formula & space group & theory & remark & result \\
\hline
a-SiO$_{2}$/(Ce,Yb)O$_{x}$/a-HfO$_{2}$ (interlayer with Ce:Yb = 50:50 and 3.6×10¹⁴ cations cm⁻²) & - & ML-r2SCAN meta-GGA & a learned potential made the glass; this method failed a lab check; the HfO2 is largely crystalline & ΔVt -0.34 V \\
In$_{0.5625}$Al$_{0.4375}$As/In$_{0.5}$Al$_{0.5}$As heterostructure, strained to InP (001) & - & ML-HSE06+SOC & this method failed a lab check & conduction band lineup (In$_{0.5}$Al$_{0.5}$As measured from In$_{0.5625}$Al$_{0.4375}$As) 0.1 eV \\
GeNa$_{4}$S$_{4}$ & P-42$_{1}$c & ML-r2SCAN meta-GGA & - & estimated band gap 3.0 eV \\
AlInPt$_{2}$ & P6$_{3}$/mmc & ML-r2SCAN meta-GGA & - & incompressibility 157 GPa \\